Within ML-r2SCAN, BaCePt₂ (space group Pmmn) is found to have a bulk modulus of 50 GPa.

Within ML-r2SCAN+U, PScAu6 (space group Cm) is found to have a bulk modulus of 126 GPa.

IrPdAs₄ (space group P2₁/c) was studied in ML-r2SCAN+rVV10, where its bulk modulus equals 150 GPa.

CdCl2 (space group P42/nmc) was studied in ML-r2SCAN+rVV10, where its bulk modulus equals 23 GPa.

YV₅O₁₄ (space group Pnma) was studied in ML-r2SCAN, where its bulk modulus equals 40 GPa.

Ba₃Mg₇Ga₄ (space group C2/m) was studied in ML-r2SCAN, where its bulk modulus equals 34 GPa.

SrMg2InSi (space group I4mm) was studied in ML-r2SCAN, where its bulk modulus equals 47 GPa.

Re₆Si₁₃ (space group R-3) was studied in ML-r2SCAN, where its bulk modulus equals 214 GPa.